Surrogate-model predictions

wurtzite AlN, Mo diffusing interstitially, 4+ charge state
functional: estimated r²SCAN
migration barrier: 2.1 eV